{"compound": "monoclinic Cs4GeO3", "space_group": "P2_1", "method": "ML-r2SCAN meta-GGA", "r2SCAN gap without SOC [eV]": 1.91}
{"compound": "tetragonal Hf2NiRuTe2", "space_group": "I-42d", "method": "ML-r2SCAN meta-GGA", "r2SCAN gap without SOC [eV]": 0.73}